Crystal, Space group, Method, Modulus of elasticity in tension [GPa]
Ti2Ga2C, P63/mmc, ML-r2SCAN, 210
CrGa3, "P4/mmm, tetragonal", ML-r2SCAN, 106
Co8Ir7Ni4Ti3, "Pbcm, orthorhombic", ML-PBEsol, 323
ordered Bi2Se0.5Te2.5, "R-3m, rhombohedral", ML-r2SCAN+rVV10, 49.0
GaLaPd2Si, "P4/nmm, tetragonal", ML-r2SCAN, 95
Ni5Sc2Si4Tb7, "C2/m, monoclinic", ML-LDA, 109
Ga2NbPt12Rh5Sb4, "C2/m, monoclinic", ML-r2SCAN, 165
Lu3O12Tm5, "R-3, rhombohedral", ML-r2SCAN, 188
Pd3V, "I4/mmm, tetragonal", ML-r2SCAN, 208
Br10IrTb6, "P-1, triclinic", ML-r2SCAN+rVV10, 34.0
AgCuS2Sc6, "P-3, trigonal", ML-r2SCAN, 95
Bi2Te3·4H2O, "Cm, monoclinic", ML-r2SCAN, 26.2